Machine-learning estimates, not calculations

Pd4Se(100)/LiBr(100) interface by estimated r2SCAN+rVV10 (remark: this method failed a lab check: work of separation) → work of separation W_sep 0.79 J/m^2
PtIn2(111)/HfTe5(010) interface by estimated r2SCAN+rVV10 → work of separation W_sep 0.52 J/m^2
NiSb(0001)/KYS2(0001) interface by estimated r2SCAN+rVV10 (remark: this method failed a lab check: work of separation) → work of separation W_sep 0.34 J/m^2
Ho(10-10)/TaNi2(112) interface by estimated r2SCAN+rVV10 → work of separation W_sep 4.05 J/m^2